Within ML-r2SCAN+rVV10, Ba3P4(010) deposited on Ca4P2O(110) (remark: this method failed a lab check) is found to have an ideal work of separation (W_sep) of 0.83 J/m^2.
Within ML-r2SCAN+rVV10, Ta3N5(001) deposited on CdTe(110) (remark: this method failed a lab check) is found to have an ideal work of separation (W_sep) of 0.54 J/m^2.
ZrSi2(021) deposited on SnO2(100) was studied in ML-r2SCAN+rVV10 (remark: this method failed a lab check), where its ideal work of separation (W_sep) equals 2.18 J/m^2.
Within ML-r2SCAN+rVV10, Pb2ZrTiO6(110) [perovskite (100)] deposited on SrTiO3(100) (remark: this method failed a lab check) is found to have an ideal work of separation (W_sep) of 2.61 J/m^2.
Within ML-r2SCAN+rVV10, I4/mmm Pa(101) on I4/mcm Ba3TiS5(001) (remark: this method failed a lab check) is found to have an ideal work of separation (W_sep) of 1.12 J/m^2.
Within ML-r2SCAN+rVV10, HfMo2(111) deposited on BaSe3(101) (remark: this method failed a lab check) is found to have an ideal work of separation (W_sep) of 3.70 J/m^2.
Within ML-r2SCAN+rVV10, tetragonal BaTiO3(110) deposited on LaNbO4(010) (remark: this method failed a lab check) is found to have an ideal work of separation (W_sep) of 1.29 J/m^2.
Within ML-r2SCAN+rVV10, P63mc MgTe(10-10) on Pnna BiTaO4(010) (remark: this method failed a lab check) is found to have an ideal work of separation (W_sep) of 0.88 J/m^2.